| Crystal | Symmetry | Case | Theory | Remark | Result |
|---|---|---|---|---|---|
| FeCr<sub>3</sub>Ge<sub>3</sub>Sb | Fmm2 | - | ML-r2SCAN | - | formation energy 0.05 eV per atom |
| interface of GaAs<sub>0.6875</sub>Sb<sub>0.3125</sub> with ZnS<sub>0.1875</sub>Se<sub>0.8125</sub>, pseudomorphic on AlAs<sub>0.75</sub>Sb<sub>0.25</sub>(001) | - | - | ML-HSE06 with spin–orbit coupling | this method failed a lab check | conduction band offset of the second layer with respect to the first layer 0.15 eV |
| Zr<sub>2</sub>Sc<sub>2</sub>O<sub>5</sub>Se<sub>2</sub> | I4/mmm | (001) slab | ML-r2SCAN | - | valence band maximum below the vacuum level 6.58 eV |
| Sb<sub>2</sub>Te(0001)/Sr<sub>2</sub>NI(10-14) junction | - | - | ML-r²SCAN+rVV10 | this method failed a lab check | interfacial work of separation 0.46 J m-2 |
| amorphous Al<sub>0.37</sub>Mg<sub>0.34</sub>Si<sub>0.29</sub>O<sub>1.475</sub> | - | - | ML-r2SCAN | a learned potential made the glass | per-atom formation energy -3.00 eV per atom |
| interface of Cd<sub>0.9375</sub>Mg<sub>0.0625</sub>S<sub>0.1875</sub>Se<sub>0.6875</sub>Te<sub>0.125</sub> with In<sub>0.375</sub>Al<sub>0.625</sub>Sb, pseudomorphic on InP(001) | - | - | ML-HSE06 with spin–orbit coupling | this method failed a lab check | valence band offset of the first layer with respect to the second layer -1.41 eV |
| CoRb<sub>3</sub>Br<sub>5</sub> | I4/mcm | - | ML-HSE06 | - | high-frequency dielectric constant 2.80 |
| amorphous Ge<sub>24</sub>Se<sub>57</sub>Si<sub>19</sub> | - | - | ML-r²SCAN+D3 | a learned potential made the glass | per-atom formation energy -0.24 eV per atom |
| Mo3Ag on amorphous SiO2 | - | - | ML-r2SCAN | a learned potential made the glass; this method failed a lab check | metal gate effective work function 3.92 eV |
| Ga<sub>4</sub>Pd<sub>3</sub>Sr<sub>2</sub>Si | P-4m2 | - | ML-r2SCAN | - | predicted VBM–CBM gap 0.00 eV |
| Ir(110)/MoSSe monolayer (Se side down) junction | - | - | ML-r²SCAN+rVV10 | - | unrelaxed work of separation W<sub>sep</sub> 1.68 J m-2 |
| amorphous Ga<sub>34</sub>Se<sub>41</sub>Te<sub>25</sub> | - | - | an ML model of a learned potential | - | ρ<sub>mass</sub> 4.81 g/cm^3 |